Estimates, from a fitted model

# ML-estimated lattice thermal conductivity [W/(m K)]; ML-estimated Debye temperature θ_D [K]; ML-estimated highest phonon frequency [cm⁻¹]; ML-estimated formation enthalpy [eV/atom]
Li1 S1 (space group I4/mcm): 2.05 400 523 -1.13
Al1 P3 Sr3: 1.87 310 391 -1.21
BiTeF: 1.46 150 228 -1.13
Al<sub>0.75</sub>In<sub>0.25</sub>Te: 2.04 180 377 -0.49
As1 Si1 Te3: 0.97 190 491 -0.11
Ga2 Nd2 Yb1: 2.24 200 169 -0.58
GdNi0.97Rh0.03Sb: 3.75 300 201 -0.94
Sr3Al3As5: 2.04 280 377 -1.01
Co1 Nb1 Se2: 4.31 240 311 -0.72
Bi2 Mg2 S1 (space group P-3m1): 1.91 170 301 -0.61
PtFe2Al7: 3.58 470 415 -0.46
Ca1 Fe4 In11 Ni6 Zr6: 3.04 290 263 -0.38
Cu1 Er1 Sb1: 3.78 280 184 -0.72
Yb<sub>0.4</sub>Ca<sub>0.6</sub>Pt<sub>2</sub>Al<sub>3</sub> (space group P6/mmm): 3.74 300 387 -0.94
Ge1 Sb1 Te7 Y3: 0.70 200 212 -1.04
Ag1 Mg3 P1 S6: 1.33 300 556 -1.05
Cd3 Cu2 S8 Sn2: 3.39 240 344 -0.58
Dy1 Ru1 Si2 (space group Im-3): 5.3 370 419 -0.84
Ag3 Ge1 P7: 1.74 320 471 -0.09
Zr<sub>0.9</sub>Ti<sub>0.1</sub>S<sub>3</sub>: 5.5 300 542 -1.56
Pt3 Zn7: 2.72 280 227 -0.44
Be3As2: 15.5 500 602 -0.28
As3 Ba2 Mg2: 1.82 260 282 -1.09
Pd12 Rh1: 7.0 280 217 0.02